# Approximate values from a learned model for possibly hypothetical materials (not first-principles results)

crystal  space group  method  distance to the next valence band of its spin [eV]
trigonal Rb3Li2PuCl9  P-3m1  ML-r2SCAN+rVV10  0.057